# Predictions of a model fitted to DFT for known or invented materials (not first-principles results)

ML-DFT (r2SCAN) run on Sc2RuAuC (P4/mmm), (001) surface finished: surface formation energy = 1.77 J m-2
ML-HSE06 + spin-orbit coupling run on junction between In0.625Ga0.375As0.0625P0.9375 and In0.8125Al0.1875As0.6875Sb0.3125 on GaAs(001) (remark: this method failed a lab check) finished: VBO (In0.625Ga0.375As0.0625P0.9375 relative to In0.8125Al0.1875As0.6875Sb0.3125) = -1.02 eV
ML-r²SCAN+rVV10 run on Ta2SbPb6XeF29 (Pnma) finished: average electron effective mass = 13.9 mₑ
ML-DFT (r2SCAN) run on Er5Si3 deposited on CdTe(001) finished: interface energy = -0.52 J m-2
ML-r²SCAN with HSE06's shift run on amorphous 72.6WO3-19Nb2O5-8.3SiO2 (mol%) (remark: a learned potential made the glass; this method failed a lab check) finished: predicted optical gap E_opt from Tauc extrapolation = 4.02 eV
ML-r²SCAN+rVV10 run on R-3c PrAlO3(10-14) on F-43m LuNiSb(110) (remark: this method failed a lab check) finished: work of interfacial separation = 1.60 J m-2
ML-DFT (r2SCAN) run on Sc8Cu3Ga4Co4 (Amm2) finished: shear modulus μ = 43.5 GPa
ML-DFT (r2SCAN) run on orthorhombic PtRu7Co12Sc7 (Cmcm) finished: incompressibility = 167 GPa